Properties predicted by machine learning for materials that may not exist:

## a-Ge0.27Te0.29Se0.21S0.23
ML-DFT (r2SCAN) results
remark: a learned potential made the glass
low-frequency dielectric constant: 11.5

## magnesium chromium bromide Mg2CrBr4 [I4/mmm]
ML-r2SCAN+U+rVV10 results
formation energy: -1.25 eV/atom

## intermetallic ZrPb2 [Cmcm], interstitial lead diffusion, path: the easiest
ML-r2SCAN on a learned potential's paths results
E_mig: 0.25 eV

## lanthanum zirconium oxide La4Zr3O12 [R-3]
ML-DD-RSH-CAM with spin-orbit coupling results
estimated energy gap: 6.78 eV

## monolayer WS2 on Ru(10-11)
ML-r2SCAN+rVV10 with HSE06 band edges results
remark: this method failed a lab check
Ec − EF at the interface: 0.87 eV

## CsRb3Ir2Cl12 [P-1]
ML-r2SCAN+rVV10 results
me*: 14.1 mₑ

## a-Sn0.58In0.1Si0.13S0.19
ML-r2SCAN+rVV10 results
remark: a learned potential made the glass
elastic modulus: 45.8 GPa

## Au2InTe [P-6m2]
ML-DFT-PBEsol results
formation energy: -0.16 eV/atom

## BaZr0.25Ti0.75O3/PbZr0.25Ge0.75O3 heterojunction on YScO3(001)
an ML model of a dielectric-dependent hybrid + SOC results
remark: this method failed a lab check
valence band offset of BaZr0.25Ti0.75O3 with respect to PbZr0.25Ge0.75O3: -0.81 eV

## NpMgYCaO6 [R3m]
ML-DFT (r2SCAN) results
effective mass of a hole (m*h): 12.3 mₑ

## intermetallic Hf3VMn4 [P4/mmm]
ML-DFT (r2SCAN) results
formation energy: -0.06 eV/atom

## Ag4Ba4Ge2Te9 [Pbam]
ML-DFT (r2SCAN) results
me*: 0.42 mₑ

## LaCd(110)/Ba4As2O(001) interface
ML-r2SCAN+rVV10 results
remark: this method failed a lab check
ideal work of separation (W_sep): 0.82 J/m^2

## H32C21N4O7 [P21]
ML-hybrid DFT (HSE06) results
estimated energy gap: 4.23 eV

## Hf0.52Y0.33W0.15 metallic glass
ML-DFT (r2SCAN) results
remark: a learned potential made the glass; the modulus is about 15% above a fully relaxed glass's
elastic modulus: 65 GPa

## amorphous Ni77Ti12Ta6N5
ML-DFT (r2SCAN) results
remark: a learned potential made the glass; the modulus is about 15% above a fully relaxed glass's
elastic modulus: 132 GPa

## FeSnO4B [Pnma]
ML-r2SCAN+U results
effective mass of a hole (m*h): 1.69 mₑ

## YCu5(10-10)/V2GaC(0001) interface
ML-r2SCAN+rVV10 results
remark: this method failed a lab check
ideal work of separation (W_sep): 3.86 J/m^2

## ReK3ClF6 [Pbca]
ML-DFT (r2SCAN) results
estimated energy gap: 2.70 eV

## NiCuCr2Cs2Se2O8 [Cmcm]
ML-evGW0 results
estimated energy gap: 3.04 eV

## Ni3Rh4 [Cm], (001) surface
ML-RPBE results
E_ads of CO (RPBE): -1.60 eV

## Os2Zn2Cs3FrO8 [P-1]
ML-DFT (r2SCAN) results
effective mass of a hole (m*h): 27.2 mₑ

## As2Sn3S6 [P-1], (0 1 1) slab
ML-r2SCAN+rVV10 results
IP: 5.29 eV

## lithium calcium nitride Li2Ca3N6 [P63/mcm]
ML-PBEsol + SOC results
intrinsic resistivity at 300 K: 57 μΩ cm